Estimated by a model fitted to DFT

When a cubic Nb3Al2C(110)/tetragonal Hf3Si2(110) stack is calculated with surrogate r2SCAN+rVV10, the ideal work of separation (W_sep) is 4.45 J/m2.
We ran surrogate r2SCAN+rVV10 on a tetragonal copper gallium telluride (110)/cubic cadmium selenide (110) stack and found that its ideal work of separation (W_sep) is 0.93 J/m2.
When a cubic BaMoO3(110)/cubic PrMg(100) stack is calculated with surrogate r2SCAN+rVV10, the ideal work of separation (W_sep) is 2.46 J/m2.
We ran surrogate r2SCAN+rVV10 on a hexagonal niobium nitride (10-10)/orthorhombic BaAg2(011) stack and found that its ideal work of separation (W_sep) is 1.53 J/m2.
We ran surrogate r2SCAN+rVV10 on a hexagonal cobalt(10-11)/hexagonal sodium antimonide (0001) stack (remark: this method failed a lab check: work of separation) and found that its ideal work of separation (W_sep) is 1.08 J/m2.
When F-43m HfPdSn(110) on Pnnm CaBr2(110) is calculated with surrogate r2SCAN+rVV10, the ideal work of separation (W_sep) is 0.67 J/m2.
When a cubic germanium(111)/rhombohedral La2GeI2(0001) stack is calculated with surrogate r2SCAN+rVV10, the ideal work of separation (W_sep) is 0.27 J/m2.
We ran surrogate r2SCAN+rVV10 on Fm-3m Cu(110) on P21/c As2S3(010) (remark: this method failed a lab check: work of separation) and found that its ideal work of separation (W_sep) is 1.15 J/m2.
We ran surrogate r2SCAN+rVV10 on Fm-3m CdO(100) on Ibam Ba2ZnAs2(010) and found that its ideal work of separation (W_sep) is 0.83 J/m2.
We ran surrogate r2SCAN+rVV10 on a tetragonal Sr2Nb5O9(001)/cubic copper(I) iodide (100) stack (remark: this method failed a lab check: work of separation) and found that its ideal work of separation (W_sep) is 0.96 J/m2.
We ran surrogate r2SCAN+rVV10 on a tetragonal tin(100)/orthorhombic platinum digermanide (110) stack and found that its ideal work of separation (W_sep) is 1.08 J/m2.
When zirconium disilicide (001) covered by rhodium(001) is calculated with surrogate r2SCAN+rVV10 (remark: this method has passed no lab check, and failed one on pairs that react), the separation work is 4.83 J/m2.
We ran surrogate r2SCAN+rVV10 on a tetragonal ruthenium dioxide (100)/tetragonal molybdenum dioxide (100) stack and found that its ideal work of separation (W_sep) is 0.81 J/m2.
When a monoclinic niobium diarsenide (10-1)/hexagonal copper(I) iodide (10-10) stack is calculated with surrogate r2SCAN+rVV10 (remark: this method failed a lab check: work of separation), the ideal work of separation (W_sep) is 0.57 J/m2.
We ran surrogate r2SCAN+rVV10 on an orthorhombic CaAg(001)/orthorhombic strontium metatantalate (100) stack (remark: this method failed a lab check: work of separation) and found that its ideal work of separation (W_sep) is 1.47 J/m2.
We ran surrogate r2SCAN+rVV10 on Fd-3m LiZn(100) on P4/nmm PrOI(001) (remark: this method failed a lab check: work of separation) and found that its ideal work of separation (W_sep) is 0.29 J/m2.